Machine-learning estimates, not calculations

- 4H-SiC (P63mc), Bi_Si-Sn_Si pair: ML-predicted HSE06 binding energy with the Fermi level at mid-gap -0.12 eV
- β-Ga2O3, Sn substituting for Ga paired with one Mo atom in place of a host Ga atom at nearest-neighbour distance: surrogate HSE06 complex binding energy, Mo_Ga(+2) + Sn_Ga(+1) → Mo_Ga–Sn_Ga(+3) -0.72 eV
- α-quartz GeO2 (P3121), complex of the Sn_Ge substitutional defect and La occupying one Ge site at nearest-neighbour separation: ML-HSE06 energy released by the reaction La_Ge(-1) + Sn_Ge(0) → La_Ge–Sn_Ge(-1) -0.04 eV
- monoclinic HfO2, substitutional Ba on the Hf sublattice beside substitutional Ag on the Hf sublattice: ML-predicted HSE06 binding energy when E_F lies at the conduction band's bottom -0.67 eV